A fitted model's guesses for known or invented materials (not simulated directly)

| crystal | space group | system | functional | r2SCAN-BTE orientationally averaged lattice thermal conductivity at 300 K in the isotopically pure limit [W/m-K] |
|---|---|---|---|---|
| Ag2MgSnTe4 | I-4 | temperature: 300 | ML-r2SCAN+rVV10 | 1.04 |
| Mg3TiO5 | Cmcm, no. 63 | - | ML-DFT (r2SCAN) | 7.7 |
| Be4ZnS5 | R3m, no. 160 | - | ML-DFT (r2SCAN) | 40 |
| Na4SiS4 | P-421c, no. 114 | temperature: 300 | ML-DFT (r2SCAN) | 1.06 |